Calculated results with some random noise added

## quartz (SiO$_2$) (No. 154), nitrogen–hafnium complex (NO–HfSi)
approximate HSE results
E$_b$ for neutral defects (energy released on pairing): -0.54 eV